Estimated by a model fitted to DFT

| Compound | Symmetry | Case | Method | Remark | Result |
|---|---|---|---|---|---|
| monoclinic zirconium dioxide | P2₁/c, No. 14 | Sr atom occupying a Zr lattice site adjacent to antisite Zr on the O sublattice | ML-DFT-HSE06 | shallow levels aren't counted | trap level E_t − E_v (4+/2+) 2.56 eV |
| 4H-silicon carbide | - | Co atom occupying a Si lattice site adjacent to a Sc atom occupying a Si lattice site | surrogate DFT-HSE06 | shallow levels aren't counted | trap level E_t − E_v (0/−) 1.12 eV |
| romarchite (tin monoxide) | - | In atom occupying a Sn lattice site adjacent to a S atom occupying an O lattice site | ML-estimated DFT-HSE06 | shallow levels aren't counted | trap level E_t − E_v (0/−) 0.24 eV |
| diamond cubic Si | Fd-3m | As on Si's site next to interstitial Co | estimated DFT-HSE06 | shallow levels aren't counted | trap level E_t − E_v (2+/+) 0.66 eV |
| cubic diamond (carbon) | - | substitutional Cl atom adjacent to a substitutional Sb atom | ML-predicted DFT-HSE06 | shallow levels aren't counted | trap level E_t − E_v (2+/+) 1.84 eV |
| α-beryllium oxide | - | Nb atom occupying a Be lattice site adjacent to a P atom occupying an O lattice site | ML-DFT-HSE06 | shallow levels aren't counted | trap level E_t − E_v (3+/2+) 0.88 eV |
| zincblende Si₀.₅Ge₀.₅ | - | C atom occupying a Si lattice site adjacent to an O atom occupying a Ge lattice site, compositionally ordered alloy | ML-estimated DFT-HSE06 | shallow levels aren't counted | trap level E_t − E_v (0/−) 1.02 eV |
| sinoite (disilicon dinitride oxide) | - | Ba atom occupying a Si lattice site adjacent to a vacancy on the Si sublattice | estimated DFT-HSE06 | shallow levels aren't counted | trap level E_t − E_v (+/0) 1.08 eV |
| monoclinic ordered Hf₀.₅Zr₀.₅O₂ | Pc, No. 7 | La atom occupying a Hf lattice site adjacent to a W atom occupying a Zr lattice site, compositionally ordered alloy | estimated DFT-HSE06 | shallow levels aren't counted | trap level E_t − E_v (0/−) 3.77 eV |
| 2H-tungsten diselenide | P6₃/mmc, No. 194 | Si atom occupying a W lattice site adjacent to the O interstitial | ML-predicted DFT-HSE06 | shallow levels aren't counted | trap level E_t − E_v (0/−) 0.59 eV |
| low quartz (silica) | - | Lu atom occupying a Si lattice site adjacent to the H interstitial | estimated DFT-HSE06 | shallow levels aren't counted | trap level E_t − E_v (2+/+) 0.01 eV |
| sapphire (aluminum oxide) | - | Ga atom occupying an Al lattice site adjacent to a Ni atom occupying an Al lattice site | ML-predicted DFT-HSE06 | shallow levels aren't counted | trap level E_t − E_v (2−/3−) 7.8 eV |